## full-Heusler VRu2Si
ML-r2SCAN meta-GGA results
square root of the mean-square Fermi velocity: 2.40 ×10⁵ m/s

## Hf5V11 [Pm-3m]
ML-r2SCAN meta-GGA results
square root of the mean-square Fermi velocity: 2.26 ×10⁵ m/s

## TeTaSe4 [C2/m]
ML-r2SCAN+rVV10 results
square root of the mean-square Fermi velocity: 4.98 ×10⁵ m/s

## Ga3NiIn4 [Pmm2]
ML-r2SCAN meta-GGA results
square root of the mean-square Fermi velocity: 9.4 ×10⁵ m/s

## Au5Ba6P [Immm]
ML-r2SCAN meta-GGA results
square root of the mean-square Fermi velocity: 3.57 ×10⁵ m/s

## CuPd9Sc2 [P4/mmm]
ML-r2SCAN meta-GGA results
square root of the mean-square Fermi velocity: 3.16 ×10⁵ m/s

## Mn8Nb3Hf [P3m1]
ML-r2SCAN meta-GGA results
square root of the mean-square Fermi velocity: 1.26 ×10⁵ m/s

## InGd2Se [Cmcm]
ML-r2SCAN+rVV10 results
square root of the mean-square Fermi velocity: 4.08 ×10⁵ m/s

## Ni3Rh2Mg3 [Pmmm]
ML-r2SCAN meta-GGA results
square root of the mean-square Fermi velocity: 3.89 ×10⁵ m/s

## Pd5BaSi3 [Cmcm]
ML-r2SCAN meta-GGA results
square root of the mean-square Fermi velocity: 4.37 ×10⁵ m/s

## ZnTa2La2N3 [P-1]
ML-r2SCAN meta-GGA results
square root of the mean-square Fermi velocity: 3.79 ×10⁵ m/s

## LaScIn4 [Imm2]
ML-r2SCAN meta-GGA results
square root of the mean-square Fermi velocity: 4.10 ×10⁵ m/s

## Au8Ag3Pd [P-1]
ML-r2SCAN meta-GGA results
square root of the mean-square Fermi velocity: 11.3 ×10⁵ m/s

## TiZnNi [Ima2]
ML-r2SCAN meta-GGA results
square root of the mean-square Fermi velocity: 2.40 ×10⁵ m/s

## Sr2Ir3AuSi4 [P-4m2]
ML-r2SCAN meta-GGA results
square root of the mean-square Fermi velocity: 4.64 ×10⁵ m/s

## Rh8Si2P [Immm]
ML-r2SCAN meta-GGA results
square root of the mean-square Fermi velocity: 3.05 ×10⁵ m/s

## PtTh3 [Pnma]
ML-r2SCAN meta-GGA results
square root of the mean-square Fermi velocity: 2.41 ×10⁵ m/s

## Fe15Nd2Si2 [R-3m]
ML-r2SCAN meta-GGA results
square root of the mean-square Fermi velocity: 2.65 ×10⁵ m/s

## PtMg2Pd2 [C2/m]
ML-r2SCAN meta-GGA results
square root of the mean-square Fermi velocity: 7.57 ×10⁵ m/s

## Ni6Hf5Sc [Immm]
ML-r2SCAN meta-GGA results
square root of the mean-square Fermi velocity: 3.76 ×10⁵ m/s

## YCu2Li2 [C2/c]
ML-r2SCAN meta-GGA results
square root of the mean-square Fermi velocity: 4.30 ×10⁵ m/s

## GaPt3Sr2 [Cm]
ML-r2SCAN meta-GGA results
square root of the mean-square Fermi velocity: 5.13 ×10⁵ m/s

## Ca4Hf3Mg6BSb8 [P1]
ML-r2SCAN meta-GGA results
square root of the mean-square Fermi velocity: 3.22 ×10⁵ m/s

## Ho4Si3Ir2Pd5Au2 [C2/m]
ML-r2SCAN meta-GGA results
square root of the mean-square Fermi velocity: 4.09 ×10⁵ m/s

## La3Mg21In16 [Pnma]
ML-r2SCAN meta-GGA results
square root of the mean-square Fermi velocity: 4.53 ×10⁵ m/s

## GaPtIr4 [Cmmm]
ML-r2SCAN meta-GGA results
square root of the mean-square Fermi velocity: 4.05 ×10⁵ m/s

## Ag2MnO6P [C2/m]
ML-r2SCAN+U results
square root of the mean-square Fermi velocity: 1.08 ×10⁵ m/s

## Pb24Ni8Al5Mg35 [I4/mmm]
ML-r2SCAN meta-GGA results
square root of the mean-square Fermi velocity: 5.13 ×10⁵ m/s

## CaCuZn [C2/m]
ML-r2SCAN meta-GGA results
square root of the mean-square Fermi velocity: 5.78 ×10⁵ m/s

## Ir4NaSb12 [Im-3]
ML-r2SCAN meta-GGA results
square root of the mean-square Fermi velocity: 3.04 ×10⁵ m/s

## GaPdYLa [Amm2]
ML-r2SCAN meta-GGA results
square root of the mean-square Fermi velocity: 3.33 ×10⁵ m/s

## Rh2AuB2 [I4/mmm]
ML-r2SCAN meta-GGA results
square root of the mean-square Fermi velocity: 6.51 ×10⁵ m/s